| compound | method | remark | electron barrier [eV] |
|---|---|---|---|
| interface between a-Zr0.7Ti0.3O2 and InP | ML-r2SCAN with hybrid band edges | a learned potential made the glass; this method failed a lab check | 1.71 |
| interface between a-Sn0.8Al0.2O1.38N0.35 and Ga2AsSb | ML-r2SCAN with hybrid band edges | a learned potential made the glass; this method failed a lab check | -0.06 |
| interface between a-TmO1.09N0.27 and 4H-SiC | ML-r2SCAN with hybrid band edges | a learned potential made the glass; this method failed a lab check; 4f levels left out | -0.17 |
| interface between a-Ta0.7P0.3O2.5 and GaN | ML-r2SCAN with hybrid band edges | a learned potential made the glass; this method failed a lab check | 1.65 |
| interface between a-TaO1.82N0.45 and InGaAs2 | ML-r2SCAN with hybrid band edges | a learned potential made the glass; this method failed a lab check | 1.67 |
| interface between a-GeO2 and InGaP2 | ML-r2SCAN with hybrid band edges | a learned potential made the glass; this method failed a lab check | 0.99 |
| interface between a-Y0.8Zr0.2O1.37N0.15 and GaN | ML-r2SCAN with hybrid band edges | a learned potential made the glass; this method failed a lab check | 1.35 |
| amorphous Be0.8Dy0.2O1.1 on InP | ML-r2SCAN with hybrid band edges | a learned potential made the glass; this method failed a lab check; 4f levels left out | 3.34 |
| amorphous Ga0.8Ti0.2O1.16N0.29 on Ga2AsP | ML-r2SCAN with hybrid band edges | a learned potential made the glass; this method failed a lab check | 0.10 |
| interface between a-Lu0.5Zn0.5O0.91N0.23 and 4H-SiC | ML-r2SCAN with hybrid band edges | a learned potential made the glass; this method failed a lab check | -0.97 |
| amorphous Al0.7Y0.3O1.09N0.27 on 4H-SiC | ML-r2SCAN with hybrid band edges | a learned potential made the glass; this method failed a lab check | 0.59 |
| amorphous Si0.9In0.1O1.95 on 4H-SiC | ML-r2SCAN with hybrid band edges | a learned potential made the glass; this method failed a lab check | 1.57 |
| interface between a-Hf0.6Ta0.4O1.89N0.21 and GaN | ML-r2SCAN with hybrid band edges | a learned potential made the glass; this method failed a lab check | 1.29 |
| amorphous AlLaO3 on monolayer WSe2 | ML-r2SCAN with hybrid band edges | a learned potential made the glass; this method failed a lab check | 2.60 |
| interface between a-SrTiO3 and In2AsP | ML-r2SCAN with hybrid band edges | a learned potential made the glass; this method failed a lab check | 2.75 |
| interface between a-Ge0.9Hf0.1O2 and 4H-SiC | ML-r2SCAN with hybrid band edges | a learned potential made the glass; this method failed a lab check | 0.16 |
| interface between a-Nb0.8Hf0.2O2.4 and 4H-SiC | ML-r2SCAN with hybrid band edges | a learned potential made the glass; this method failed a lab check | -0.13 |
| interface between a-Nb0.8La0.2O2.3 and GaN | ML-r2SCAN with hybrid band edges | a learned potential made the glass; this method failed a lab check | 1.04 |
| interface between a-Mg0.7Sc0.3O1.15 and GaN | ML-r2SCAN with hybrid band edges | a learned potential made the glass; this method failed a lab check | 1.27 |
| interface between a-Si0.7La0.3O1.13N0.48 and 4H-SiC | ML-r2SCAN with hybrid band edges | a learned potential made the glass; this method failed a lab check | 1.81 |
| interface between a-Sm0.6Sn0.4O1.7 and 4H-SiC | ML-r2SCAN with hybrid band edges | a learned potential made the glass; this method failed a lab check; 4f levels left out | -0.86 |
| interface between a-Nb0.9Sm0.1O2.4 and 1L WS2 | ML-r2SCAN with hybrid band edges | a learned potential made the glass; this method failed a lab check; 4f levels left out | 0.09 |
| interface between a-Al0.7Si0.3O1.65 and InGaAs2 | ML-r2SCAN with hybrid band edges | a learned potential made the glass; this method failed a lab check | 3.67 |
| interface between a-In0.6Ga0.4O1.5 and GaN | ML-r2SCAN with hybrid band edges | a learned potential made the glass; this method failed a lab check | -1.18 |